In place of calculations or measurements, all entries below give a machine-learned model's estimate of what the named method would yield. Some random noise has been added.

Question: For the W (110)/HfO₂ (110) (polar orthorhombic hafnia structure) boundary decorated with 7.5e14 atoms/cm² of nitrogen (remark: not checked against measurements), what is the work of separation after relaxation in ML-r²SCAN? Answer: 1.2 J m⁻².
If you need the work of separation (relaxed separated slabs minus the joined interface, per unit area, with the impurity on its preferred side) for Cu (111) on Al-terminated Nb₂AlC (0001) (211 MAX type) with oxygen at 0.38 monolayer coverage between them (remark: not checked against measurements), ML-r²SCAN gives about 1.6 J m⁻².
Note on the Cr (110)-on-SrF₂ (111) (fluorite type) interface carrying fluorine impurities at 1.3e15 cm⁻² (remark: this method failed a lab check: a work of adhesion's change between two substrates): relaxed work of separation with ML-r2SCAN+rVV10 is about 0.4 J m⁻².
For the dopant segregation energy (positive if the dopant prefers the semiconductor interior to every interface site) for nitrogen substituting for Si at the interface of Si (111) with an overlayer of VN (remark: an idealized interface), the ML-r²SCAN value is -1.68 eV.
Here the E_b (positive = bound) for neutral pair from neutral constituents for H on Si's site next to W on Si's site in diamond cubic Si (Fd-3m) is given by ML-HSE as 2.04 eV.
